These calculated values have been blurred a little, so none is exact

{"compound": "HfO2", "system": "B interstitial, q = -1, polar orthorhombic", "method": "approximate HSE06", "migration barrier (along [1 0 0]) [eV]": 1.47}